Properties predicted by machine learning (not first-principles results).

crystal  symmetry  system  method  formation enthalpy [eV]
Na4Zn2SnGeS8  P21/c, no. 14  neutral S vacancy, S-rich growth conditions  ML-DFT (r2SCAN)  1.44